silicon(001) contacted by Sc5Si3, with Ti segregated at the interface
functional: ML-r2SCAN with HSE06 band edges
remark: this method failed a lab check
electron Schottky barrier: 0.2 eV